Within ML-HSE06 hybrid DFT, the ErBa2I7(010) surface (P2_1/c) (from the bulk band edges) (remark: 4f levels left out) is found to have an ionization energy of 6.68 eV.

The (110) surface of Y2SnTe4 (Fd-3m) (from the bulk band edges) was studied in ML-r²SCAN+rVV10, where its ionization energy equals 4.87 eV.